Formula  Theory  Unrelaxed work of adhesion [J/m^2]
monolayer WSi2N4 on Nb2CS2  ML-r2SCAN+rVV10  0.34